Machine-learning estimates, not calculations

compound & method & remark & work of separation [J/m²] \\
\hline
Fd-3m MgIn2S4(100) on I-4 ZnAl2Se4(100) & ML-r2SCAN+rVV10 & - & 0.2 \\
Li(111) with a Sn(100) overlayer & ML-r2SCAN+rVV10 & - & 1.47 \\
XeF$_{2}$(101) with a Ba$_{2}$Nb$_{5}$O$_{9}$(001) overlayer & ML-r2SCAN+rVV10 & this method failed a lab check: work of separation & 4.04 \\
Ibam SiSe2(010) on Ima2 Ba2In2O5(100) & ML-r2SCAN+rVV10 & - & 1.53 \\
MnPt(001) with a PrMg(100) overlayer & ML-r2SCAN+rVV10 & - & 3.27 \\
LaInO$_{3}$(100) with a Zr$_{5}$Si$_{3}$(10$\bar{1}$0) overlayer & ML-r2SCAN+rVV10 & this method failed a lab check: work of separation & 3.3 \\
ThTe(111) with a ZrIr$_{3}$(111) overlayer & ML-r2SCAN+rVV10 & - & 3.92 \\
In(101)–Pb-ended PbTiO$_{3}$(100) interface & ML-r2SCAN+rVV10 & this method failed a lab check: a work of adhesion's change between two substrates & 0.49 \\